amorphous Mo41B35Si24 by ML-r2SCAN (remark: a learned potential made the glass) => ΔE$_{form}$ -0.09 eV/atom
amorphous Lu$_{0.7}$Ca$_{0.17}$Ge$_{0.13}$O$_{1.48}$ by ML-r²SCAN+rVV10 (remark: a learned potential made the glass) => ΔE$_{form}$ -3.36 eV/atom